## LaOs2 on SiGe (001)
ML-r²SCAN results
energy per unit interface area: -0.87 J m⁻²

## amorphous Mg55Se45 oxide
an ML model of a learned potential results
density: 3.46 g/cm³

## AgMg(110) on BaO-ended BaSnO3(001) (cubic perovskite structure)
ML-r2SCAN+rVV10 with HSE06 band edges results
Φ_Bn: -0.40 eV

## a-HfO2-BaO-La2O3 (molar ratio 65.2:27.8:7)
ML-r2SCAN+rVV10 results
remark: a learned potential made the glass
density: 7.60 g/cm³